ML estimates for known or invented materials (not calculations)

| formula | space group | functional | onset of direct absorption at 10 per μm [eV] |
|---|---|---|---|
| HgSi$_{2}$O$_{4}$ | No. 216 | ML-r2SCAN shifted to the HSE06 gap | 4.57 |
| SO$_{3}$ (sulfur(VI) oxide) | No. 113 | ML-r2SCAN shifted to the HSE06 gap | 8.70 |
| Ag2RuF5 | Immm | ML-r2SCAN shifted to the HSE06 gap | 3.40 |
| SrTlF$_{5}$ | No. 15 | ML-r2SCAN shifted to the HSE06 gap | 5.84 |